Machine-learning estimates, not calculations

Cd(0001) on SrO(001) (rock salt structure) by ML-predicted r2SCAN+rVV10 (remark: this method failed a lab check: a work of adhesion's change between two substrates) => work of separation 0.7 J/m2